sodium zinc phosphate (NaZnPO4) [P21/c], Zn_{i} by ML-r2SCAN with HSE06 band edges (remark: further charges may be stable) → transition level ε(+1/0) measured from the VBM 3.33 eV
BiLaNaSb3O11 [P23], Mg_{Na} by ML-r2SCAN with HSE06 band edges (remark: further charges may be stable) → transition level ε(+1/0) measured from the VBM 2.99 eV